Machine-learning estimates.

ML-r²SCAN gives Sn$_{13}$Ag$_9$Co$_2$Hf$_3$ (space group No. 59) an incompressibility of 88 GPa.
ML-r²SCAN+rVV10 gives Bi$_2$SnAu (space group No. 129) an incompressibility of 62 GPa.
ML-r²SCAN predicts that OsFeHf$_2$ (space group No. 225) has an incompressibility of 199 GPa.
ML-r²SCAN predicts that Be$_4$Y$_9$B$_3$O$_{22}$ (space group No. 1) has an incompressibility of 156 GPa.
ML-r²SCAN gives Ho2MnSi6 (space group C222) an incompressibility of 108 GPa.
ML-r²SCAN predicts that Ba6Nb4VBiN9O9 (space group C2/c) has an incompressibility of 96 GPa.
ML-r²SCAN predicts that Sc7Ge8TeO32 (space group C2) has an incompressibility of 184 GPa.
ML-r²SCAN predicts that CuMn$_2$ (space group No. 136) has an incompressibility of 97 GPa.
ML-r²SCAN gives In$_2$BeSiN$_4$ (space group No. 82) an incompressibility of 179 GPa.
ML-r²SCAN predicts that Nb4AlN2As (space group P-6m2) has an incompressibility of 207 GPa.
ML-r²SCAN gives nalipoite (Li$_2$NaPO$_4$) an incompressibility of 67 GPa.
ML-r²SCAN gives Pd$_2$BaSi$_2$ (space group No. 129) an incompressibility of 86 GPa.